Surrogate-model predictions

rhombohedral RbSmO2(10-14)/monoclinic YTaO4(010) interface / ML-estimated r2SCAN+rVV10 / work of interfacial separation: 0.97 J/m2
hexagonal Ru(0001)/hexagonal Mn5Ge3(10-10) interface / ML-estimated r2SCAN+rVV10 / work of interfacial separation: 3.87 J/m2